# Approximate values from a learned model for materials that may not exist (not simulated directly)

(101) EuNi2As2 surface in #139; ML-r2SCAN meta-GGA; WF: 4.5 eV
GdHBr2 in #194, 300 K; ML-r2SCAN+rVV10; lattice thermal conductivity κ_pure of isotopically pure material: 8 W m-1 K-1